Estimates for ideal, clean interfaces

Crystal & Method & Remark & Ideal work of separation (W_sep) [J/m²] \\
\hline
CoGe (100) on a CdAs2 (110) substrate & ML-r²SCAN+rVV10 & this method failed a lab check: work of separation & 1.48 \\
Pm-3m MgPd(110) on P63/mmc Lu(0001) & ML-r²SCAN+rVV10 & - & 2.84 \\
P-3m1 SrZn2As2(10-11) on I4/mmm Sr2TiO4(110) & ML-r²SCAN+rVV10 & - & 0.64 \\
Nb (100) on a ZrGeO4 (112) substrate & ML-r²SCAN+rVV10 & this method failed a lab check: work of separation & 3.34 \\